Formula	Symmetry	System	Method	Remark	Result
zinc	R-3m	Dy at infinite dilution	ML-r²SCAN+rVV10	-	heat of solution from its element -0.6 eV
Ta4Cd2BiSbO16	P-1	-	ML-r²SCAN	-	predicted band gap 3.4 eV
lithium in molybdenum at 700 K	-	-	ML-r²SCAN	-	free energy of segregation to grain boundaries -0.6 eV
S in Cu at 750 K	-	-	ML-r²SCAN	-	free energy of segregation to grain boundaries -0.9 eV
Sr2HfO4 (1 0 1)	I4/mmm	from the bulk band edges	ML-HSE06	-	ionization energy 5.3 eV
Ba2BiV2O7(PO4)	P21/c	-	ML-r²SCAN	-	shear modulus 30 GPa
CuGaOS	P21/c	interstitial H	an ML model of the study of a defect (r²SCAN, against HSE06's band edges)	further charges may be stable	defect's formation energy in mid-gap, under the growth that favours it 1.4 eV
Cr(110) on Mg2SiO4(100) (olivine structure)	-	-	ML-r²SCAN+rVV10 with HSE06 band edges	-	electron barrier 2.7 eV
Rh(001) in contact with Mo-terminated Mo3Si(001)	-	-	ML-r²SCAN+rVV10	this method failed a lab check	work of separation 5.1 J/m²
RbK2Gd(PO4)2 (11-22)	P-3m1	-	ML-GGA-PBEsol	-	surface energy 0.5 J/m²
MnGeF4	P2_1/c	-	ML-r²SCAN+U	-	hole mass 4 m_e
cubic CsPbBr3(100) on top of hexagonal CdSe(10-10)	-	-	ML-r²SCAN+rVV10 with HSE06 band edges	-	valence offset (film less substrate) 0.7 eV